These calculated values have been blurred a little, so none is exact

{"formula": "baddeleyite-type HfO2", "case": "Si on the Hf site complexed with a Cu interstitial defect", "xc": "approximate HSE", "binding energy (positive if they attract) (Si_Hf(-1) + Cu_i(+1) → Si_Hf–Cu_i(0)) [eV]": 1.62}